## MoPt4Y [No. 216]
ML-r²SCAN results
net moment: 0.160 μB per atom

## RbFr4Br5 [No. 71]
ML-r2SCAN+rVV10 shifted to the HSE06 gap results
birefringence at 589 nm: 0.0021

## AuRaO2 [No. 12], 300 K
ML-r²SCAN results
lattice thermal conductivity: 3.27 W/(m K)

## C11H11ClFeSi (33-1) surface [No. 9]
ML-r2SCAN+rVV10 results
predicted gap at face: 2.18 eV

## Al4H6SN6Zn2O4 [No. 13]
ML-r2SCAN+rVV10 results
Debye temperature: 445 K

## Ti4Cu2O [Fd-3m]
ML-r²SCAN results
reflectance (633 nm): 52.3 %

## scheelite-type strontium chromate(VI)
ML-r2SCAN shifted to the HSE06 gap results
predicted onset above band gap: 0.139 eV

## RhInSr3O6 [No. 167], 300 K
ML-r²SCAN results
four phonon percent of heat carrying phonons scattering: 4.64

## dilithium cyanamide (Li2CN2) [No. 139], Rh_Li
ML-r2SCAN with HSE06 band edges results
remark: further charges may be stable
transition level below conduction band (+1/0): 2.53 eV

## PtSnAg6Nb12O36 [No. 31]
ML-r²SCAN results
reflectance below the gap: 0.183

## Ba2CIrO6 [No. 225]
ML-r²SCAN results
rms Fermi velocity: 1.95 ×10⁵ m/s

## Ge0.21Sb0.09Se0.7 glass
ML-r2SCAN+rVV10 results
remark: a learned potential made the glass
mean coordination: 2.5

## AcHClF [R3m]
ML-r2SCAN+rVV10 shifted to the HSE06 gap results
Abbe number: 40.8

## Zn2CuLa3 [No. 123]
ML-r²SCAN results
rms Fermi velocity: 4.39 ×10⁵ m/s

## Al2CuRh3 [No. 164]
ML-r²SCAN results
colour CIELAB (L*): 77.7

## CaLa2TeO6 [R-3]
ML-HSE results
predicted least direct gap with spin-orbit coupling: 3.72 eV

## CaLuTlO3 [No. 63]
ML-r2SCAN+U shifted to the HSE06 gap results
refractive index at 589 nm (along c): 2.28

## Bi2GaSNO6 [No. 11]
ML-r²SCAN results
elastic constant (C66): 31.8 GPa

## Au8CoGa3Na8 [No. 31]
ML-r²SCAN results
states at Fermi level: 0.291 per eV per atom

## CuZn(110) on Nb2O5(110) (B-type pentoxide structure)
ML-r2SCAN+rVV10 results
remark: this method failed a lab check
contact angle: 120 degrees

## ScTi4Sn3BO17 [P1]
ML-r2SCAN+U results
mean phonon frequency: 417 cm-1

## LiSb3O4Br2 [No. 38]
ML-r²SCAN results
electron density of states mass: 0.70 m_e

## Cu3W2O6Br2 [No. 11]
ML-r²SCAN results
mean field temperature: 115 K

## UAuBr6 [No. 2]
ML-r2SCAN+rVV10 results
hole density of states mass: 7.0 m_e